Estimated by a model fitted to DFT

NiSb₂(101) [Pnnm] on top of CoSn(0001) [P6/mmm]
functional: ML-estimated r2SCAN+rVV10
work of interfacial separation: 2.31 J/m²

NbPd₃(112) [I4/mmm] on top of IrF₃(011̄2) [R3̄c]
functional: ML-estimated r2SCAN+rVV10
remark: this method failed a lab check: work of separation
work of interfacial separation: 2.28 J/m²

ZrSi(010) [Cmcm] on top of SiO₂(001) [P4₁2₁2]
functional: ML-estimated r2SCAN+rVV10
remark: this method failed a lab check: work of separation
work of interfacial separation: 1.44 J/m²

TaN(100) [Fm3̄m] on top of TaRu(101) [P4/mmm]
functional: ML-estimated r2SCAN+rVV10
work of interfacial separation: 4.12 J/m²

Nd(0001) [P6₃/mmc] on top of KLaTe₂(0001) [R3̄m]
functional: ML-estimated r2SCAN+rVV10
remark: this method failed a lab check: work of separation
work of interfacial separation: 0.19 J/m²

Th(110) [Fm3̄m] on top of TaNi₃(010) [Pmmn]
functional: ML-estimated r2SCAN+rVV10
work of interfacial separation: 4.27 J/m²

IrSi(101) [Pnma] on top of ZrAl₃(001) [I4/mmm]
functional: ML-estimated r2SCAN+rVV10
work of interfacial separation: 3.22 J/m²

Re(0001)–Ta-terminated Ta₂N(101̄1) interface
functional: ML-estimated r2SCAN+rVV10
remark: this method has passed no lab check, and failed one on pairs that react
work of separation (WoS): 4.98 J/m²

GaO₂H(100) [Pnma] on top of SiC(100) [F4̄3m]
functional: ML-estimated r2SCAN+rVV10
work of interfacial separation: 4.75 J/m²

Fm-3m ScS(100) on R32 Ni3S2(10-11)
functional: ML-estimated r2SCAN+rVV10
work of interfacial separation: 1.49 J/m²

NdSe(100) [Fm3̄m] on top of BiGaO₃(001) [Pcca]
functional: ML-estimated r2SCAN+rVV10
remark: this method failed a lab check: work of separation
work of interfacial separation: 1.4 J/m²

P-43m Cu3TaSe4(100) on Pm-3m KZnF3(100)
functional: ML-estimated r2SCAN+rVV10
work of interfacial separation: 0.65 J/m²

LaPt₂(111) [Fd3̄m] on top of BeSiN₂(100) [Pna2₁]
functional: ML-estimated r2SCAN+rVV10
remark: this method failed a lab check: work of separation
work of interfacial separation: 3.15 J/m²

Ga(001) [Cmce] on top of CsH(100) [Fm3̄m]
functional: ML-estimated r2SCAN+rVV10
remark: this method failed a lab check: work of separation
work of interfacial separation: 0.69 J/m²

W(110) [Im3̄m] on top of PtSn₂(110) [Fm3̄m]
functional: ML-estimated r2SCAN+rVV10
work of interfacial separation: 3.42 J/m²

ZnGeAs₂(100) [I4̄2d] on top of ThOS(001) [P4/nmm]
functional: ML-estimated r2SCAN+rVV10
work of interfacial separation: 0.51 J/m²